Surrogate-model predictions

Task: estimate the ML-estimated r²SCAN+rVV10 result for tetragonal TaAs (103) on tetragonal Fe2B (101).
Answer: work of separation 2.5 J/m²

Q: What does ML-estimated r²SCAN+rVV10 give for face-centered cubic Pd (111) on tetragonal Hf2Ge (112)?
A: The work of separation is 4.6 J/m².

Q: What does ML-estimated r²SCAN+rVV10 give for cubic LuPd (100) on tetragonal Sr3Ti2O7 (001) (remark: this method failed a lab check: work of separation)?
A: The work of separation is 1.8 J/m².

Q: What does ML-estimated r²SCAN+rVV10 give for fcc Cu (110) on tetragonal MnIr (112)?
A: The work of separation is 3.6 J/m².

Q: What does ML-estimated r²SCAN+rVV10 give for loellingite FeAs2 (101) on tetragonal PbClF (001)?
A: The work of separation is 0.5 J/m².

Q: What does ML-estimated r²SCAN+rVV10 give for rhombohedral KErS2 (0001) on cubic GaP (111)B?
A: The work of separation is 0.7 J/m².

Task: estimate the ML-estimated r²SCAN+rVV10 result for cubic YMg (110) on tetragonal CuAlS2 (101) (remark: this method failed a lab check: work of separation).
Answer: work of separation 1.9 J/m²

Q: What does ML-estimated r²SCAN+rVV10 give for face-centered cubic Al (111) on orthorhombic Ca2Ge (011) (remark: this method failed a lab check: work of separation)?
A: The work of separation is 1.2 J/m².

Q: What does ML-estimated r²SCAN+rVV10 give for rhombohedral KTbS2 (10-14) on cubic HgF2 (110)?
A: The work of separation is 1.4 J/m².

Task: estimate the ML-estimated r²SCAN+rVV10 result for P4/mbm Nb3Si2(110) on Pnma Co2Si(001).
Answer: work of separation 4.9 J/m²

Task: estimate the ML-estimated r²SCAN+rVV10 result for cubic Fe (110) on orthorhombic LaLuO3 (100) (remark: this method failed a lab check: work of separation).
Answer: work of separation 1.7 J/m²

Task: estimate the ML-estimated r²SCAN+rVV10 result for Pm-3n V3Si(111) on I4/mmm Pa(110).
Answer: work of separation 4 J/m²

Q: What does ML-estimated r²SCAN+rVV10 give for hexagonal Ti2InN (0001) on CuAu-I-type MnPt (110)?
A: The work of separation is 4.6 J/m².

Task: estimate the ML-estimated r²SCAN+rVV10 result for P63/mmc RhTe(10-10) on C2/c Li3TaO4(001) (remark: this method failed a lab check: work of separation).
Answer: work of separation 0.3 J/m²

Task: estimate the ML-estimated r²SCAN+rVV10 result for hexagonal VB2 (10-12) on cubic FeSi (110) (remark: this method failed a lab check: work of separation).
Answer: work of separation 4.7 J/m²

Task: estimate the ML-estimated r²SCAN+rVV10 result for hexagonal Zr5Si3 (10-11) on hexagonal Be (10-11).
Answer: work of separation 2.9 J/m²

Task: estimate the ML-estimated r²SCAN+rVV10 result for hexagonal BN (0001) on yellow TlI (001).
Answer: work of separation 0.3 J/m²

Task: estimate the ML-estimated r²SCAN+rVV10 result for face-centered cubic Rh (110) on cubic KMgF3 (100) (remark: this method failed a lab check: work of separation).
Answer: work of separation 0.8 J/m²

Task: estimate the ML-estimated r²SCAN+rVV10 result for CuAu-type NbIr (100) on tetragonal RuIn3 (001) (remark: this method failed a lab check: work of separation).
Answer: work of separation 3.4 J/m²

Task: estimate the ML-estimated r²SCAN+rVV10 result for orthorhombic SrZrO3 (010) on B3 BeTe (110).
Answer: work of separation 1.1 J/m²

Task: estimate the ML-estimated r²SCAN+rVV10 result for a film of Na (110) on WO3 (010) (remark: this method failed a lab check: a work of adhesion's change between two substrates).
Answer: work of separation 1.7 J/m²

Q: What does ML-estimated r²SCAN+rVV10 give for L12 ThRh3 (110) on GdFeO3-type SrRuO3 (100)?
A: The work of separation is 3.5 J/m².

Q: What does ML-estimated r²SCAN+rVV10 give for cubic MgAg (110) on cubic LuRh2 (110)?
A: The work of separation is 2.8 J/m².

Q: What does ML-estimated r²SCAN+rVV10 give for tetragonal YB4 (100) on orthorhombic ZrGeTe4 (010) (remark: this method failed a lab check: work of separation)?
A: The work of separation is 1.3 J/m².